ML estimates (not calculations)

formula; symmetry; case; theory; remark; result
TaC (100)/ML arsenene junction; -; -; ML-r²SCAN+rVV10; -; energy per unit area to separate the interface into unrelaxed slabs 0.93 J/m²
calcium zirconium oxide (CaZrO3); #221; Zn_Zr defect; ML-HSE06; further charges may be stable; (0/-) defect level above the top of the valence band 0.71 eV